Surrogate-model predictions

hexagonal Ti2AlC(0001) on top of rhombohedral cadmium cyanamide (01-12) by ML-predicted r2SCAN+rVV10 (remark: this method failed a lab check: work of separation) -> work of separation 3.5 J/m²
hexagonal titanium(0001) on top of α-AlAsO4(0001) by ML-predicted r2SCAN+rVV10 (remark: this method failed a lab check: work of separation) -> work of separation 4.4 J/m²
trigonal CaMg2Bi2(0001) on top of hexagonal manganese telluride (10-12) by ML-predicted r2SCAN+rVV10 -> work of separation 0.7 J/m²
orthorhombic molybdenum diphosphide (010) on top of β-TeO3(10-11) by ML-predicted r2SCAN+rVV10 (remark: this method failed a lab check: work of separation) -> work of separation 3.1 J/m²